Approximate values from a learned model:

ML-HSE run on NbAu₃Sr₂O₆ (P6₃/mcm) finished: estimated band gap Eg = 2.60 eV
ML-HSE run on Ba₂SiP₂ (P2₁/c) finished: estimated band gap Eg = 0.88 eV
ML-DD-r²SCANH with spin-orbit coupling run on SnZrLa₂S₆ (P2₁) finished: estimated band gap Eg = 1.53 eV
ML-HSE run on ZnLi₂GeBr₆ (P2₁/c) finished: estimated band gap Eg = 3.89 eV